Crystal & Symmetry & Case & Functional & IP [eV] \\
\hline
(110) Hf1 S3 Se1 Zr1 surface & C2 & from the bulk band edges & ML-r2SCAN+rVV10 & 6.23 \\